These calculated values have been blurred a little, so none is exact

sapphire (alumina), carbon at the aluminum position next to gallium at the aluminum position / approximate HSE06 / (3+/2+) triple donor level above the valence band 0.64 eV
monoclinic HfO2 [P21/c], N on O's site next to N on O's site / approximate HSE06 / complex binding energy (neutral pair from neutral constituents, energy cost of separating the pair) 1.33 eV
alpha-gallium nitride, tin at the gallium position next to tin at the gallium position / approximate HSE06 / complex binding energy (n-type limit, E_F = E_c, energy cost of separating the pair) -0.31 eV
4H-silicon carbide, antisite carbon on the silicon sublattice next to fluorine at the carbon position / approximate HSE06 / complex binding energy (C_Si^0 + F_C^- ⇌ (C_Si-F_C)^-, energy cost of separating the pair) 2.75 eV
monoclinic gallium oxide (Ga2O3) [C2/m], interstitial aluminum diffusion, β-phase, 3+ charge state / approximate HSE06 / migration barrier E_m in the [0 0 1] direction 0.78 eV
hexagonal La2O3 [P-3m1], F on O's site next to Hf on La's site / approximate HSE06 / (+/−) transition level above the valence band 4.59 eV
cubic scandium oxide [Ia-3], nitrogen at the oxygen position / approximate HSE06 / (4+/2+) transition level above the valence band 1.82 eV
h-BN [P63/mmc], Al on B's site / approximate HSE06 (remark: some electrons of Al_B(-2) may be the host's own) / (0/2−) transition level above the valence band 5.18 eV
zinc-blende GaAs [F-43m], Be on Ga's site next to O on As's site / approximate HSE06 / complex binding energy (Be_Ga^- + O_As^+ ⇌ (Be_Ga-O_As)^0, energy cost of separating the pair) 0.56 eV
wurtzite AlN [P63mc], S on N's site next to Ti on Al's site / approximate HSE06 / (2+/+) double donor level below the conduction band 2.75 eV
monoclinic zirconia [P21/c], magnesium at the zirconium position next to tantalum at the zirconium position / approximate HSE06 (remark: the host may rearrange around Mg_Zr–Ta_Zr(+2); the host may rearrange around Mg_Zr(+1)) / complex binding energy (Mg_Zr^+ + Ta_Zr^+ ⇌ (Mg_Zr-Ta_Zr)^2+, energy cost of separating the pair) 0.03 eV
diamond cubic silicon, aluminum at a substitutional site next to tin at a substitutional site / approximate HSE06 (remark: Al_Si–Sn_Si(0) may not be converged) / complex binding energy (neutral pair from neutral constituents, energy cost of separating the pair) 0.73 eV